| compound | symmetry | theory | result |
|---|---|---|---|
| strontium fluorotitanate | R-3 | ML-HSE06 | refr. index 1.43 |
| MnCr2Ti3(PO4)6 | P1 | ML-r2SCAN | largest spin magnetic moment in an atom-centered sphere 3.9 μB |
| intermetallic Ba4Pt | Pm-3m | ML-r2SCAN | DOS at the Fermi level 0.8 per eV per atom |
| intermetallic Zr3Rh2Al | P4/mmm | ML-r2SCAN | DOS at the Fermi level 0.7 per eV per atom |
| intermetallic CaGaAl | Immm | ML-r2SCAN | V/N 22 A^3/atom |
| lithium barium magnesium nitride LiBaMgN3 | Cmcm | ML-r2SCAN | ΔHf (incl. SOC) -0.7 eV/atom |
| Cs2K4Rb3Lu3F18 | P-1 | ML-r2SCAN shifted to the HSE06 gap | Abbe number 102 |
| intermetallic Zr8Re | C2/m | ML-r2SCAN | predicted energy gap including spin-orbit interaction 0.0 eV |